Values estimated by a neural network for possibly hypothetical materials (not calculations):

the GaAsP (P content 25%)–AlGaAs (Al content 68.75%) heterointerface grown on InSb(001) was studied in ML-HSE06 + SOC (remark: this method failed a lab check), where its conduction band offset of the second layer with respect to the first layer equals 0.56 eV.